At the ML-r²SCAN level, Li3LaTa4O12F2 [R-3m, no. 166] shows a shear modulus G of 86 GPa.